Rough figures, taken from calculations and perturbed at random

When a Sn_Ga-B_Ga pair in ZB gallium arsenide is calculated with approximate DFT-HSE06, the binding energy of the complex for neutral pair from neutral constituents (positive means attraction) is 0.57 eV.